Learned estimates of DFT results for real and hypothetical materials (not calculations):

monoclinic H17C23N3ClO5F3 in P21
functional: ML-r2SCAN+rVV10 shifted to the HSE06 gap
Abbe's number: 20.4

trigonal PbCa2Cl6 in P-31m
functional: ML-r2SCAN shifted to the HSE06 gap + SOC
Abbe's number: 23.0

hexagonal Ag3In(AsO4)2 in P-6c2
functional: ML-r2SCAN shifted to the HSE06 gap
Abbe's number: 24.4

monoclinic ordered Rb0.5Na0.5InMo2O8 in C2/c
functional: ML-r2SCAN shifted to the HSE06 gap + SOC
Abbe's number: 26.8

BiSbO2S in C2/m
functional: ML-r2SCAN shifted to the HSE06 gap
Abbe's number: 9.7

SrSi(BO3)2 in R-3
functional: ML-r2SCAN+rVV10 shifted to the HSE06 gap
Abbe's number: 80

tetragonal Ag4Li5(PrO3)3 in P42/m
functional: ML-r2SCAN shifted to the HSE06 gap
Abbe's number: 18.5

tetragonal Rb2PaSCl5 in I4mm
functional: ML-r2SCAN+rVV10 shifted to the HSE06 gap
Abbe's number: 22.5

monoclinic RbMoHP3O10 in C2
functional: ML-r2SCAN+U shifted to the HSE06 gap
Abbe's number: 51.5

tetragonal Cs2AcSI3Cl4F2 in I4/mmm
functional: ML-r2SCAN+rVV10 shifted to the HSE06 gap
Abbe's number: 6.9

cubic NaRaF3 in Pm-3m
functional: ML-r2SCAN shifted to the HSE06 gap
Abbe's number: 94

cubic Ca3MnCd4Se8 in I-43m
functional: ML-r2SCAN with independent particles and HSE06's gap
Abbe's number: 11.1

monoclinic C2H5ClN6PbSe in P21/c
functional: ML-r2SCAN shifted to the HSE06 gap + SOC
Abbe's number: 16.1

triclinic KRbF3 in P-1
functional: ML-r2SCAN shifted to the HSE06 gap
Abbe's number: 19.0

monoclinic NaEuCl4 in P2/c
functional: ML-r2SCAN+rVV10 shifted to the HSE06 gap
Abbe's number: 7.6

triclinic CaInF5 in P-1
functional: ML-r2SCAN shifted to the HSE06 gap
Abbe's number: 86

triclinic Tb2B4O9 in P-1
functional: ML-r2SCAN shifted to the HSE06 gap
Abbe's number: 77

tetragonal GdAcO2Te in I4mm
functional: ML-r2SCAN shifted to the HSE06 gap
Abbe's number: 11.3

orthorhombic Na2RhYF8 in Pmmm
functional: ML-r2SCAN shifted to the HSE06 gap
Abbe's number: 51.4

Rb2Hg3Br8 in Cm
functional: ML-r2SCAN+rVV10 shifted to the HSE06 gap
Abbe's number: 16.8

BaCsF3 in Fm-3m
functional: ML-r2SCAN shifted to the HSE06 gap
Abbe's number: 84

Ca3NbMoP2O12 in P21
functional: ML-r2SCAN+U shifted to the HSE06 gap
Abbe's number: 24.2

monoclinic C18H17TiO4 in P21
functional: ML-r2SCAN+rVV10 shifted to the HSE06 gap
Abbe's number: 19.6

tetragonal P4N4F8 in P42/n
functional: ML-r2SCAN+rVV10 shifted to the HSE06 gap
Abbe's number: 77